Task: estimate the ML-DFT-r2SCAN result for Al8Ca4Yb (#139).
Answer: bulk over shear modulus 1.31

Q: What does ML-r2SCAN+rVV10 give for SiP2 (Pnma)?
A: The bulk over shear modulus is 1.34.

Q: What does ML-DFT-r2SCAN give for Cs2BeF4 (P21/c)?
A: The bulk over shear modulus is 2.36.

Q: What does ML-r2SCAN+rVV10 give for Sn3O2Se (#164)?
A: The bulk over shear modulus is 1.78.

Q: What does ML-DFT-r2SCAN give for Ca3Co3Si13Ni7As4 (Pmn21)?
A: The bulk over shear modulus is 1.74.

Q: What does ML-DFT-r2SCAN give for Sr6Ta4Zn3IrPd4 (P4/mcc)?
A: The bulk over shear modulus is 2.12.

Task: estimate the ML-r2SCAN+U result for NiNd2O4 (#64).
Answer: bulk over shear modulus 2.09

Q: What does ML-DFT-r2SCAN give for TiZr3Sr4O12 (#123)?
A: The bulk over shear modulus is 1.68.

Task: estimate the ML-DFT-r2SCAN result for Al3RuCa3Si2 (#189).
Answer: bulk over shear modulus 1.65

Task: estimate the ML-DFT-r2SCAN result for In2Mn2Li3NaS12 (#176).
Answer: bulk over shear modulus 2.34

Task: estimate the ML-DFT-r2SCAN result for Ga3Fe4Ta (#139).
Answer: bulk over shear modulus 2.12

Q: What does ML-r2SCAN+rVV10 give for NaCdBr2Cl (R3)?
A: The bulk over shear modulus is 2.44.

Q: What does ML-DFT-r2SCAN give for La3ScAl9Zn3Pt3 (Pmm2)?
A: The bulk over shear modulus is 1.79.

Q: What does ML-DFT-r2SCAN give for Ga8GeP2 (#71)?
A: The bulk over shear modulus is 2.45.

Q: What does ML-DFT-r2SCAN give for Y2ZnHf3O10 (I-4m2)?
A: The bulk over shear modulus is 2.53.

Q: What does ML-DFT-r2SCAN give for Ta8Zn3Ga4SiNi8 (#115)?
A: The bulk over shear modulus is 2.09.

Task: estimate the ML-DFT-r2SCAN result for Ni17Fe3Ga2Ca2 (#157).
Answer: bulk over shear modulus 2.18

Task: estimate the ML-DFT-r2SCAN result for Ga3Co4Ta (#139).
Answer: bulk over shear modulus 2.08

Task: estimate the ML-DFT-r2SCAN result for HfSiSe (#129).
Answer: bulk over shear modulus 1.252

Q: What does ML-DFT-r2SCAN give for SnNiMg2 (#194)?
A: The bulk over shear modulus is 1.74.

Task: estimate the ML-r2SCAN+rVV10 result for TiP2Se8 (#118).
Answer: bulk over shear modulus 2.19

Task: estimate the ML-DFT-r2SCAN result for Mn3O4Si2 (C2).
Answer: bulk over shear modulus 2.67

Task: estimate the ML-DFT-r2SCAN result for Ti4VFe5 (P4/mmm).
Answer: bulk over shear modulus 1.27

Task: estimate the ML-r2SCAN+rVV10 result for InSb2Se2Cl4 (#2).
Answer: bulk over shear modulus 2.38